ML estimates for known or invented materials (not simulated directly):

crystal; theory; interface dipole [eV]
monoclinic HfSe3 (001)/tetragonal PrOBr (001); ML-r2SCAN+rVV10; -0.11